* tetragonal VTaPtO6 [P4_2nm, no. 102]: ML-r²SCAN+U shifted to the HSE06 gap RI at 589 nm (polarization ⊥ c) 2.75
* trigonal SnCd25Ge6S15O27 [P3_1, no. 144]: ML-r²SCAN+rVV10 magnetic moment per atom 0.000 Bohr magnetons per atom